About these data: all values are estimated by a machine-learned model of the named method and are neither calculated nor measured. Some random noise has been added.

The predicted incremental interstitial binding energy for an interstitial copper atom added to the vacancy-dopant cluster Se4V in diamond-cubic Ge (remark: all defects neutral), using surrogate HSE06, is 1.3 eV.
The surrogate HSE06 value of the attachment energy (one extra neutral interstitial joining a neutral cluster, positive if bound) for the defect in diamond cubic Si (Fd-3m) made by adding vanadium at an interstitial site to a vacancy whose nearest neighbours include four Al is 2.1 eV.
For the interstitial trapping energy of the Te2V complex in diamond cubic Si (Fd-3m) after capturing one aluminum atom in an interstitial position (remark: all defects neutral), surrogate HSE06 yields about 3.6 eV.
System: a vacancy with two Ge on neighbouring lattice sites in diamond cubic Si; functional: surrogate HSE06; cluster binding energy (isolated neutral vacancy and dopants minus the neutral cluster): about 0.9 eV.
For the sulfur interstitial added to a monovacancy with four Ge substituted in its first shell in diamond cubic Si (Fd-3m) (remark: all defects neutral), the stepwise interstitial binding energy expected from surrogate HSE06 is 4.2 eV.
Checked the surrogate HSE06 binding energy (positive if they attract) (between neutral defects) for the Ta$_{\mathrm{i}}$–Zn$_{\mathrm{i}}$ pair in diamond cubic elemental silicon (Fd-3m) and got 0.98 eV.
